Estimates for ideal, clean interfaces

When Nb3Si2(100) grown on palladium(100) is calculated with ML-estimated r2SCAN+rVV10, the ideal work of separation is 4.78 J/m^2.
We ran ML-estimated r2SCAN+rVV10 on a platinum(111) coating on rutile-type silica(110) (remark: this method failed a lab check: a work of adhesion's change between two substrates) and found that its ideal work of separation is 0.73 J/m^2.
We ran ML-estimated r2SCAN+rVV10 on erbium(10-10) grown on Mo3B2(100) and found that its ideal work of separation is 4.02 J/m^2.
We ran ML-estimated r2SCAN+rVV10 on rhombohedral alumina(01-12) grown on calcium pyrovanadate (101) and found that its ideal work of separation is 1.26 J/m^2.
We ran ML-estimated r2SCAN+rVV10 on FeNi3(100) grown on hexagonal gallium nitride (10-10) (remark: this method failed a lab check: work of separation) and found that its ideal work of separation is 2.72 J/m^2.
When TmTl(110) grown on titanium(10-11) is calculated with ML-estimated r2SCAN+rVV10, the ideal work of separation is 2.83 J/m^2.
When Pm-3m CoGa(110) on Pnma SrHfO3(001) is calculated with ML-estimated r2SCAN+rVV10 (remark: this method failed a lab check: work of separation), the ideal work of separation is 1.32 J/m^2.
When tantalum hemicarbide (0001) grown on bismuth oxybromide (001) is calculated with ML-estimated r2SCAN+rVV10 (remark: this method failed a lab check: work of separation), the ideal work of separation is 0.74 J/m^2.
When calcium(100) grown on Nb3Al2C(110) is calculated with ML-estimated r2SCAN+rVV10, the ideal work of separation is 2.08 J/m^2.
When Pm-3m HoTl(100) on P-31m Ta2N(0001) is calculated with ML-estimated r2SCAN+rVV10, the ideal work of separation is 3.74 J/m^2.
When Ta5B6(010) grown on copper diselenide (101) is calculated with ML-estimated r2SCAN+rVV10, the ideal work of separation is 2.26 J/m^2.
When ScPt(111) grown on copper germanium telluride (101) is calculated with ML-estimated r2SCAN+rVV10, the ideal work of separation is 2.15 J/m^2.
When Ta2AlC(0001) grown on Co2MnAl(100) is calculated with ML-estimated r2SCAN+rVV10, the ideal work of separation is 5.05 J/m^2.
When zinc aluminum selenide (100) grown on Bi2GeO5(100) is calculated with ML-estimated r2SCAN+rVV10, the ideal work of separation is 1 J/m^2.
We ran ML-estimated r2SCAN+rVV10 on P42/mnm MnO2(101) on Pnnm OsSb2(010) and found that its ideal work of separation is 1.32 J/m^2.
When Nb5Se4(110) grown on SrAgP(10-10) is calculated with ML-estimated r2SCAN+rVV10 (remark: this method failed a lab check: work of separation), the ideal work of separation is 0.58 J/m^2.
When Im-3m W(110) on P-6m2 WC(10-10) is calculated with ML-estimated r2SCAN+rVV10, the ideal work of separation is 5.9 J/m^2.
When rhombohedral molybdenum disulfide (0001) grown on MgPSe3(0001) is calculated with ML-estimated r2SCAN+rVV10, the ideal work of separation is 0.27 J/m^2.
When Pt3Sn(111) on Pd2Si(0001) (Fe2P structure) is calculated with ML-estimated r2SCAN+rVV10 (remark: this method has passed no lab check, and failed one on pairs that react), the ideal work of separation is 2.89 J/m^2.
We ran ML-estimated r2SCAN+rVV10 on Fd-3m LaPt2(100) on Fm-3m CaO(100) (remark: this method failed a lab check: work of separation) and found that its ideal work of separation is 1.02 J/m^2.
We ran ML-estimated r2SCAN+rVV10 on palladium(110) grown on CuAu3(111) and found that its ideal work of separation is 2.95 J/m^2.
We ran ML-estimated r2SCAN+rVV10 on zirconium disulfide (0001) grown on PrCuS2(001) and found that its ideal work of separation is 0.37 J/m^2.
We ran ML-estimated r2SCAN+rVV10 on titanium aluminide (001) grown on platinum(110) and found that its ideal work of separation is 6.5 J/m^2.
When P4/nmm Bi2OS2(001) on I4mm BaSrTi2O6(110) [perovskite (100)] is calculated with ML-estimated r2SCAN+rVV10, the ideal work of separation is 1.23 J/m^2.